Estimates for ideal, clean interfaces

Calculations on bcc Mo(111)/hexagonal Nb5N6(0001) with ML-estimated r²SCAN+rVV10 yield a work of separation of 3 J/m².
Calculations on orthorhombic PtSi(100)/WC-type MoP(0001) with ML-estimated r²SCAN+rVV10 yield a work of separation of 4.3 J/m².
With ML-estimated r²SCAN+rVV10, we obtain for Ti(0001) on Sr-ended SrVO3(001) (cubic perovskite structure) (remark: this method has passed no lab check, and failed one on pairs that react) a work of separation of 1.8 J/m².
With ML-estimated r²SCAN+rVV10, we obtain for cubic InSb(110)/trigonal BeF2(01-11) a work of separation of 0.5 J/m².
Calculations on hexagonal Tm(0001)/rhombohedral Ni3Se2(10-11) with ML-estimated r²SCAN+rVV10 yield a work of separation of 3.1 J/m².
Calculations on hexagonal Mg(10-11)/orthorhombic InS(010) with ML-estimated r²SCAN+rVV10 (remark: this method failed a lab check: work of separation) yield a work of separation of 1.7 J/m².
With ML-estimated r²SCAN+rVV10, we obtain for tetragonal Y2BiO2(103)/fcc Co(100) a work of separation of 1.9 J/m².
With ML-estimated r²SCAN+rVV10, we obtain for Pnnm CuSe2(101) on Fm-3m Mg2Si(110) (remark: this method failed a lab check: work of separation) a work of separation of 1.4 J/m².
Calculations on cubic CoAl(110)/hexagonal NbN(10-11) with ML-estimated r²SCAN+rVV10 yield a work of separation of 3.7 J/m².
Calculations on tetragonal Mo3B2(100)/orthorhombic PtGe2(101) with ML-estimated r²SCAN+rVV10 yield a work of separation of 3.7 J/m².
With ML-estimated r²SCAN+rVV10, we obtain for Ba(110) on PdSi(111) (MnP structure) (remark: this method has passed no lab check, and failed one on pairs that react) a work of separation of 2.1 J/m².
Calculations on cubic SiC2N4(100)/cubic BaZrO3(100) with ML-estimated r²SCAN+rVV10 yield a work of separation of 1.1 J/m².
With ML-estimated r²SCAN+rVV10, we obtain for rhombohedral CaCO3(0001)/antifluorite K2Te(111) a work of separation of 0.3 J/m².
Calculations on hexagonal Co(0001)/hexagonal InGaO3(0001) with ML-estimated r²SCAN+rVV10 (remark: this method failed a lab check: work of separation) yield a work of separation of 1.6 J/m².
Calculations on R-3c Al2O3(0001) on Pnma BaBr2(001) with ML-estimated r²SCAN+rVV10 yield a work of separation of 1 J/m².
Calculations on Fm-3m ThSe(100) on R-3m CaCN2(01-12) with ML-estimated r²SCAN+rVV10 (remark: this method failed a lab check: work of separation) yield a work of separation of 0.6 J/m².
Calculations on F-43m InP(100) on I-42d AgGaS2(101) with ML-estimated r²SCAN+rVV10 yield a work of separation of 0.9 J/m².
Calculations on Fm-3m GeTe(110) on Imma Zn2SnO4(010) [spinel (110)] with ML-estimated r²SCAN+rVV10 yield a work of separation of 1.4 J/m².
With ML-estimated r²SCAN+rVV10, we obtain for Pd(111) on Si-terminated Ti3SiC2(0001) (remark: this method has passed no lab check, and failed one on pairs that react) a work of separation of 4.7 J/m².
With ML-estimated r²SCAN+rVV10, we obtain for Be(0001) on NbC(001) (remark: this method has passed no lab check, and failed one on pairs that react) a work of separation of 2.1 J/m².
With ML-estimated r²SCAN+rVV10, we obtain for Fm-3m Li3Sb(110) on Pnma Ca3SiO(001) a work of separation of 0.9 J/m².
Calculations on fcc Co(100)/rhombohedral RbDyO2(0001) with ML-estimated r²SCAN+rVV10 (remark: this method failed a lab check: work of separation) yield a work of separation of 0.4 J/m².
With ML-estimated r²SCAN+rVV10, we obtain for tetragonal ZnGeAs2(101)/rhombohedral AgScO2(0001) a work of separation of 1.9 J/m².
With ML-estimated r²SCAN+rVV10, we obtain for hexagonal MgB2(10-11)/β-Mg2Si(111) (remark: this method failed a lab check: work of separation) a work of separation of 1.1 J/m².
With ML-estimated r²SCAN+rVV10, we obtain for Fm-3m YB12(100) on Fm-3m Cs2SnCl6(100) (remark: this method failed a lab check: work of separation) a work of separation of 0.3 J/m².
Calculations on CsCl-type NdCd(111)/α-Al(111) with ML-estimated r²SCAN+rVV10 yield a work of separation of 2.1 J/m².
Calculations on Fm-3m LaMg3(111) on C2/m TaAs2(20-1) with ML-estimated r²SCAN+rVV10 yield a work of separation of 2.4 J/m².
Calculations on tetragonal AgGaS2(101)/tetragonal FeGa3(101) with ML-estimated r²SCAN+rVV10 yield a work of separation of 1.4 J/m².
Calculations on TaN(11-20) [P-62m]/proustite Ag3AsS3(11-20) with ML-estimated r²SCAN+rVV10 (remark: this method failed a lab check: work of separation) yield a work of separation of 0.7 J/m².
Calculations on cubic HfW2(111)/rhombohedral Bi(0001) with ML-estimated r²SCAN+rVV10 yield a work of separation of 2.6 J/m².
Calculations on cubic CdTe(100)/rhombohedral AgInO2(01-12) with ML-estimated r²SCAN+rVV10 yield a work of separation of 0.7 J/m².
Calculations on fcc Cu(100)/monoclinic HfS3(001) with ML-estimated r²SCAN+rVV10 (remark: this method failed a lab check: work of separation) yield a work of separation of 1.2 J/m².